formula & method & remark & static relative permittivity ε$_{r}$ \\
\hline
La$_{28.8}$Hf$_{10.1}$O$_{56.2}$N$_{4.9}$ glass & ML-r²SCAN & a learned potential made the glass & 25.1 \\
Hf$_{18.6}$Mg$_{12.8}$In$_{7.4}$O$_{61.2}$ glass & ML-r²SCAN & a learned potential made the glass & 16.3 \\
amorphous Si69B22P9 oxide & ML-r²SCAN & a learned potential made the glass & 3.76 \\
Si$_{24.9}$Zr$_{7.7}$Zn$_{1}$O$_{66.3}$ glass & ML-r²SCAN & a learned potential made the glass & 6.11 \\
SiB$_{0.053}$ glass (ρ = 1.651 g/cm³) & ML-r²SCAN & a learned potential made the glass & 12.8 \\
Ta$_{23.4}$Al$_{3.6}$Ti$_{3}$O$_{70}$ glass & ML-r²SCAN & a learned potential made the glass & 17.4 \\
amorphous Sb73W27 oxide & ML-r²SCAN & a learned potential made the glass & 16.7 \\
amorphous Si59Mg41 oxynitride with 27% N & ML-r²SCAN & a learned potential made the glass & 7.9 \\
yttrium-silicon-nitrogen-hydrogen glass (33 at.% Y, 41 at.% Si, 11 at.% N and 15 at.% H, ρ = 2.310 g/cm³) & ML-r²SCAN & a learned potential made the glass & 17.2 \\
La$_{18.2}$Si$_{15.6}$Hf$_{2.5}$O$_{63.6}$ glass & ML-r²SCAN & a learned potential made the glass & 15.1 \\
amorphous As51Ge26Zn8Se15 & ML-r²SCAN & a learned potential made the glass & 18.1 \\
Zr$_{30.6}$Ba$_{4.2}$O$_{65.3}$ glass & ML-r²SCAN & a learned potential made the glass & 21.9 \\
Ta$_{20}$Nb$_{10.8}$O$_{53.3}$N$_{15.9}$ glass & ML-r²SCAN & a learned potential made the glass & 24.3 \\
Zn$_{24.3}$Ge$_{11.1}$In$_{7.2}$O$_{57.4}$ glass & ML-r²SCAN & a learned potential made the glass & 12.2 \\
amorphous B50Sn27As23 oxide & ML-r²SCAN & a learned potential made the glass & 7.19 \\
La$_{28}$Sc$_{12}$O$_{60}$ glass & ML-r²SCAN & a learned potential made the glass & 25.1 \\
amorphous B47Si38Mo10La5 oxide & ML-r²SCAN & a learned potential made the glass & 5.02 \\
nickel-germanium-tellurium glass (22 at.% Ni, 43 at.% Ge and 35 at.% Te) & ML-r²SCAN & a learned potential made the glass & 25.6 \\
Ca$_{25}$Si$_{21.6}$Mg$_{1.4}$O$_{16.6}$N$_{35.3}$ glass & ML-r²SCAN & a learned potential made the glass & 12.5 \\
amorphous Zn61In39 oxide & ML-r²SCAN & a learned potential made the glass & 14.1 \\
gold-tungsten-boron-hydrogen glass (19 at.% Au, 15 at.% W, 13 at.% B and 53 at.% H, ρ = 2.545 g/cm³) & ML-r²SCAN & a learned potential made the glass & 15.1 \\
Hf$_{14.7}$Zr$_{12}$Si$_{6.7}$O$_{66.7}$ glass & ML-r²SCAN & a learned potential made the glass & 16.6 \\
Hf$_{21.6}$Zr$_{6.5}$Al$_{4.5}$La$_{1.7}$O$_{65.6}$ glass & ML-r²SCAN & a learned potential made the glass & 19.2 \\
amorphous Mo64Si36 oxide & ML-r²SCAN & a learned potential made the glass & 8.4 \\
SiC:H glass (35 at.% Si, 36 at.% C and 29 at.% H, ρ = 2.553 g/cm³) & ML-r²SCAN & a learned potential made the glass & 8.9 \\
tin-germanium glass (31 at.% Sn and 69 at.% Ge) & ML-r²SCAN & a learned potential made the glass & 25.9 \\
Zr$_{18.7}$Sr$_{10.2}$Si$_{7.2}$B$_{6.4}$O$_{28.7}$N$_{28.7}$ glass & ML-r²SCAN & a learned potential made the glass & 16.9 \\
Ba$_{19.5}$Te$_{17.9}$Ti$_{2.4}$O$_{60.2}$ glass & ML-r²SCAN & a learned potential made the glass & 13.3 \\
amorphous Sb62Sn38 oxide & ML-r²SCAN & a learned potential made the glass & 14.6 \\
amorphous Hf79Lu17Zr4 oxide & ML-r²SCAN & a learned potential made the glass & 18.6 \\
Al$_{28.7}$Sr$_{14.1}$O$_{57.2}$ glass & ML-r²SCAN & a learned potential made the glass & 9.7 \\
amorphous La80Zr14In6 oxide & ML-r²SCAN & a learned potential made the glass & 25.9 \\